| compound | space group | theory | minimum principal-axis bare plasma energy ħω_p,min [eV] |
|---|---|---|---|
| copper gold germanide (CuAu<sub>8</sub>Ge<sub>2</sub>) | Pm | ML-r2SCAN meta-GGA | 4.7 |
| Nb-Ti-Ga compound NbTi<sub>2</sub>Ga<sub>3</sub> | Cmmm | ML-r2SCAN meta-GGA | 4.5 |
| cobalt iridium platinum bromide (Co<sub>3</sub>Ir<sub>8</sub>PtBr<sub>4</sub>) | P-1 | ML-r2SCAN meta-GGA | 0.8 |
| Ca2Mg4IrSn | Amm2 | ML-r2SCAN meta-GGA | 2.6 |
| Th<sub>4</sub>Sc<sub>4</sub>As<sub>6</sub>Se | Imma | ML-r2SCAN meta-GGA | 3.5 |
| Pt-Cu-Al compound PtCu<sub>7</sub>Al<sub>12</sub> | R-3 | ML-r2SCAN meta-GGA | 4.4 |
| Pu<sub>4</sub>PtAsS<sub>2</sub> | P2/m | ML-r2SCAN meta-GGA | 0.9 |
| Ti-Cu-Al compound TiCu<sub>2</sub>Al<sub>3</sub> | Cmmm | ML-r2SCAN meta-GGA | 3.9 |
| scandium nickel germanide (Sc<sub>4</sub>NiGe) | Pmmn | ML-r2SCAN meta-GGA | 1.4 |
| calcium aluminum silicide (Ca<sub>4</sub>AlSi<sub>3</sub>) | Pmm2 | ML-r2SCAN meta-GGA | 0.8 |
| gold germanide (AuGe<sub>8</sub>) | I4/mmm | ML-r2SCAN meta-GGA | 4.8 |
| Mg-Ga-Ag-Ir compound MgGa<sub>2</sub>Ag<sub>2</sub>Ir<sub>6</sub> | P-6c2 | ML-r2SCAN meta-GGA | 2.7 |
| yttrium nickel gold silicide (YNiAuSi<sub>2</sub>) | I-4m2 | ML-r2SCAN meta-GGA | 4.8 |
| osmium aluminum silicide (Os<sub>5</sub>AlSi<sub>4</sub>) | P4/mmm | ML-r2SCAN meta-GGA | 5.0 |
| CaTa<sub>3</sub>AlZn<sub>2</sub>Tc<sub>3</sub>W<sub>4</sub> | P3 | ML-r2SCAN meta-GGA | 2.0 |
| La<sub>4</sub>RuNSe<sub>2</sub> | Imm2 | ML-r2SCAN+rVV10 | 1.5 |
| FeCo2RhN | P4/mmm | ML-r2SCAN meta-GGA | 3.6 |
| Mg-In-Ga compound MgIn<sub>2</sub>Ga<sub>3</sub> | I-4m2 | ML-r2SCAN meta-GGA | 7.4 |
| LaRu4Sn3 | I4/mmm | ML-r2SCAN meta-GGA | 3.1 |
| La-Ag-Cu compound La<sub>2</sub>Ag<sub>6</sub>Cu | P-3 | ML-r2SCAN meta-GGA | 3.3 |
| Ta-Ca-Co compound Ta<sub>5</sub>CaCo<sub>2</sub> | I4/mcm | ML-r2SCAN meta-GGA | 2.1 |
| Cd-Rh-Ga compound CdRh<sub>2</sub>Ga<sub>4</sub> | P4<sub>2</sub>/mnm | ML-r2SCAN meta-GGA | 3.5 |
| calcium palladium germanide (Ca<sub>3</sub>Pd<sub>7</sub>Ge<sub>4</sub>) | C2/m | ML-r2SCAN meta-GGA | 2.6 |
| HoScReOs3 | R3m | ML-r2SCAN meta-GGA | 3.3 |
| Sr-Pd-Bi compound Sr<sub>2</sub>PdBi<sub>2</sub> | C2/m | ML-r2SCAN+rVV10 | 1.9 |
| CaGa4Al2 | I4/mmm | ML-r2SCAN meta-GGA | 4.5 |
| Ba-Au-In compound BaAuIn | P-6m2 | ML-r2SCAN meta-GGA | 3.4 |
| Rh-Nb compound Rh<sub>7</sub>Nb<sub>5</sub> | Cmmm | ML-r2SCAN meta-GGA | 3.2 |
| Mg-Zn compound MgZn<sub>2</sub> | Pnma | ML-r2SCAN meta-GGA | 5.8 |
| Sr-Pt-In-Ga compound SrPtIn<sub>2</sub>Ga<sub>2</sub> | Pmma | ML-r2SCAN meta-GGA | 3.1 |
| Y<sub>4</sub>SnPTe<sub>2</sub> | P2/m | ML-r2SCAN+rVV10 | 3.1 |
| Fe5Ge | Cmmm | ML-r2SCAN meta-GGA | 5.1 |